In(101) on top of BaO-ended BaSnO3(001) (cubic perovskite structure) / ML-r2SCAN+rVV10 with HSE06 band edges / Schottky barrier Φ_n: -0.46 eV
Cd(0001) on top of HfO2(001) (tetragonal zirconia structure) / ML-r2SCAN+rVV10 with HSE06 band edges / Schottky barrier Φ_n: 1.23 eV
NiAl(110) on top of ZnO(11−20) (wurtzite structure) / ML-r2SCAN+rVV10 with HSE06 band edges / Schottky barrier Φ_n: -0.07 eV
Mo(110) on top of YPO4(100) (zircon structure) / ML-r2SCAN+rVV10 with HSE06 band edges / Schottky barrier Φ_n: 3.29 eV
Cu3Au(111) on top of Ga2O3(11−20) (corundum structure) / ML-r2SCAN+rVV10 with HSE06 band edges / Schottky barrier Φ_n: 0.84 eV
CuAu(101) on LiAlO2(100) (γ-LiAlO2 structure) / ML-r2SCAN+rVV10 with HSE06 band edges / Schottky barrier Φ_n: 2.82 eV
Al(111) on MgGa2O4(001) (spinel structure) / ML-r2SCAN+rVV10 with HSE06 band edges / Schottky barrier Φ_n: 0.73 eV
Rh(001) on SnO2(100) (rutile structure) / ML-r2SCAN+rVV10 with HSE06 band edges / Schottky barrier Φ_n: 0.13 eV
CuZn(110) on MgAl2O4(001) (spinel structure) / ML-r2SCAN+rVV10 with HSE06 band edges / Schottky barrier Φ_n: 3.49 eV
Ir(001) on B2O3(01−11) (trigonal boria structure) / ML-r2SCAN+rVV10 with HSE06 band edges / Schottky barrier Φ_n: 4.08 eV
NiAl(110) on top of BeO(11−20) (wurtzite structure) / ML-r2SCAN+rVV10 with HSE06 band edges / Schottky barrier Φ_n: 4.97 eV
Ni(001) on Y2SiO5(−111) (X2 oxyorthosilicate structure) / ML-r2SCAN+rVV10 with HSE06 band edges / Schottky barrier Φ_n: 2.95 eV
Pt3Sn(111) on Y2SiO5(001) (X2 oxyorthosilicate structure) / ML-r2SCAN+rVV10 with HSE06 band edges / Schottky barrier Φ_n: 3.88 eV
Ni(111) on top of YTaO4(010) (M′-fergusonite structure) / ML-r2SCAN+rVV10 with HSE06 band edges / Schottky barrier Φ_n: 1.24 eV
Ir(001) on BaO(110) (rock salt structure) / ML-r2SCAN+rVV10 with HSE06 band edges / Schottky barrier Φ_n: 1.04 eV
Re(0001) on top of BaO-ended BaZrO3(001) (cubic perovskite structure) / ML-r2SCAN+rVV10 with HSE06 band edges / Schottky barrier Φ_n: 1.52 eV
TiAl(101) on top of La-ended La2SiO5(010) (X1 oxyorthosilicate structure) / ML-r2SCAN+rVV10 with HSE06 band edges / Schottky barrier Φ_n: 1.69 eV
Ta(110) on top of KBr(110) (rock salt structure) / ML-r2SCAN+rVV10 with HSE06 band edges / Schottky barrier Φ_n: 1.43 eV
Zn(0001) on MoO3(100) (molybdite structure) / ML-r2SCAN+rVV10 with HSE06 band edges / Schottky barrier Φ_n: 0.44 eV
Al3Sc(111) on top of C(110) (diamond structure) / ML-r2SCAN+rVV10 with HSE06 band edges / Schottky barrier Φ_n: 4.15 eV
Cu3Au(111) on top of Li3PO4(110) (lithiophosphate structure) / ML-r2SCAN+rVV10 with HSE06 band edges / Schottky barrier Φ_n: 4.86 eV
Os(0001) on B2O3(01−11) (trigonal boria structure) / ML-r2SCAN+rVV10 with HSE06 band edges / Schottky barrier Φ_n: 3.66 eV
In(101) on top of Mg2SiO4(100) (olivine structure) / ML-r2SCAN+rVV10 with HSE06 band edges / Schottky barrier Φ_n: 2.96 eV
Rh(001) on top of YAlO3(001) (orthorhombic perovskite structure) / ML-r2SCAN+rVV10 with HSE06 band edges / Schottky barrier Φ_n: 3.89 eV